* MgNiO$_{6}$SbY (Pc): ML-r2SCAN+rVV10 mean atomic volume 10.9 Å³/atom